Estimates, from a fitted model

Table. ML-estimated fundamental band gap [electron volts].
Cl4Cs2Yb 2.93
ZnO0.9F0.1 3.45
CsPbI0.51Br2.49 2.28
Sb0.815Ge0.17Cu0.88Te0.4S1.6 1.10
Tl0.94Ag0.06InSe2 1.48
RbGdSiSe4 2.84
CrTe2W6S14I15 1.16
Ba3Ho2Sb4S16 2.10
Fm-3m Pb0.64Sn0.36Se 0.07
GeLu2O3F2 4.35
Ca8Ge3As5 0.99
K2Ag3P3S7 2.76
P4/nmm Ce0.8Nd0.2SbSe2O 0.60
AgGaBr4 3.90
Bi0.6S0.27Sb1.4Se2.73 0.98
MnSe0.1Te0.9 1.74
BaBiGe2S6 2.20
CaSm2PtO5 2.80
CsSrSbS3 2.46
P213 K3AsS3 2.91
In0.42Ga0.58Ag1.75Sb5.75Se11 1.00
KSb7Se11 1.08
CaBi2Se4Cl 0.88
Mg3Sb1.99Se0.01 0.84
K0.85Na0.15MgAs 1.33
Rb2PbBr3Cl3 2.35
HgGa2Te4 (mercury gallium telluride) 1.30
CaMg2As1.95P0.05 1.71
LiPrS4 2.25
Nb2Sn4As2Br6O11 2.39
KScSe2 2.43
CsTiSn3AsS11 1.92